Machine-learning estimates, not calculations

ZrIr₃(100) (Pm-3m) on top of BaPd(111) (Cmcm) by ML-r2SCAN+rVV10 => work of separation 2.85 J m-2
NbC(100) (Fm-3m) on top of Ra(100) (Im-3m) by ML-r2SCAN+rVV10 => work of separation 0.99 J m-2
ScSb(100) (Fm-3m) on top of CoGe(001) (C2/m) by ML-r2SCAN+rVV10 => work of separation 2.24 J m-2
V₃Sb(111) (Pm-3n) on top of Mo₃Ge(111) (Pm-3n) by ML-r2SCAN+rVV10 => work of separation 5.63 J m-2
Ti₃AlC(100) (Pm-3m) on top of CuNbO₃(110) (C2/m) by ML-r2SCAN+rVV10 (remark: this method failed a lab check: work of separation) => work of separation 2.63 J m-2
LiGa(111) (Fd-3m) on top of La(111) (Fm-3m) by ML-r2SCAN+rVV10 => work of separation 1.47 J m-2
W(110) (Im-3m) on top of Nb₄O₅(101) (P4₂/nmc) by ML-r2SCAN+rVV10 => work of separation 3.19 J m-2
I4/mmm NbGa3(001) on I4/mmm Ca4Bi2O(001) by ML-r2SCAN+rVV10 (remark: this method failed a lab check: work of separation) => work of separation 1.01 J m-2
P63/mmc Pt2B(0001) on P-31m SrSb2O6(10-11) by ML-r2SCAN+rVV10 (remark: this method failed a lab check: work of separation) => work of separation 1.6 J m-2
YNbO₄(010) (C2/c) on top of GeF₂(100) (P2₁2₁2₁) by ML-r2SCAN+rVV10 => work of separation 0.67 J m-2
Ca(111) on SiC(10−10) (4H structure) by ML-r2SCAN+rVV10 (remark: this method failed its lab check) => work of separation 2.84 J m-2
ZrS(001) (P4/nmm) on top of InI(010) (Cmcm) by ML-r2SCAN+rVV10 (remark: this method failed a lab check: work of separation) => work of separation 0.4 J m-2
Pbcn BiVO4(001) on Pnma Ca2GeO4(010) by ML-r2SCAN+rVV10 => work of separation 1.36 J m-2
Th(100) (Fm-3m) on top of ZrSi₂(001) (Cmcm) by ML-r2SCAN+rVV10 => work of separation 2.57 J m-2
Cr₂AlC(0001) (P6₃/mmc) on top of SnS₂(0001) (P-3m1) by ML-r2SCAN+rVV10 (remark: this method failed a lab check: work of separation) => work of separation 3.41 J m-2
CuSe₂(010) (Pnnm) on top of Zr(10-11) (P6₃/mmc) by ML-r2SCAN+rVV10 => work of separation 4.15 J m-2
Tc(10-10) (P6₃/mmc) on top of TiGa₃(112) (I4/mmm) by ML-r2SCAN+rVV10 => work of separation 3.88 J m-2
Pt₃Te₄(0001) (R-3m) on top of MgPSe₃(0001) (R-3) by ML-r2SCAN+rVV10 (remark: this method failed a lab check: work of separation) => work of separation 0.26 J m-2
Pmmn Cu3Sn(001) on P21212 Pd7Se4(110) by ML-r2SCAN+rVV10 => work of separation 2.06 J m-2
P42/nmc HfO2(001) on I-42d SiO2(001) by ML-r2SCAN+rVV10 => work of separation 3 J m-2
HfTe₅(010) (Cmcm) on top of ZrTe₂(0001) (P-3m1) by ML-r2SCAN+rVV10 => work of separation 0.24 J m-2
GeS₂(001) (P2₁/c) on top of Sr₂NBr(0001) (R-3m) by ML-r2SCAN+rVV10 => work of separation 0.15 J m-2
Nb₃Al₂C(100) (P4₁32) on top of Hf₃Te₂(001) (I4/mmm) by ML-r2SCAN+rVV10 => work of separation 1.27 J m-2
Zr(0001)/rock salt-structured TiN(001) by ML-r2SCAN+rVV10 (remark: this method has passed no lab check, and failed one on pairs that react) => work of separation 3.25 J m-2
Hf₅Ge₃(0001) (P6₃/mcm) on top of BaAl₂O₄(0001) (P6₃22) by ML-r2SCAN+rVV10 (remark: this method failed a lab check: work of separation) => work of separation 1.87 J m-2
Te₂SO₇(010) (Pmn2₁) on top of BiOBr(001) (P4/nmm) by ML-r2SCAN+rVV10 => work of separation 0.12 J m-2
ZrN(100) (Fm-3m) on top of RuGa₂(111) (Fddd) by ML-r2SCAN+rVV10 (remark: this method failed a lab check: work of separation) => work of separation 1.79 J m-2
Mg(10-10) (P6₃/mmc) on top of PbF₂(111) (Fm-3m) by ML-r2SCAN+rVV10 (remark: this method failed a lab check: work of separation) => work of separation 0.75 J m-2
La₂Zr₂O₇(110) (Fd-3m) on top of GeSe(001) (Pnma) by ML-r2SCAN+rVV10 => work of separation 0.62 J m-2
Rb₂PtC₂(10-10) (P-3m1) on top of BiVO₄(010) (C2/c) by ML-r2SCAN+rVV10 => work of separation 0.67 J m-2
Co₂MnAl(111) (Fm-3m) on top of PaN(100) (Fm-3m) by ML-r2SCAN+rVV10 => work of separation 3.63 J m-2
TiN(100) (Fm-3m) on top of ZrRh₃(110) (Pm-3m) by ML-r2SCAN+rVV10 => work of separation 2.82 J m-2